Machine-learning estimates, not calculations

crystal; method; work of separation [J/m^2]
monoclinic ZrTe3(10-1) with a CsCl-type NdCd(100) overlayer; estimated r2SCAN+rVV10; 2.48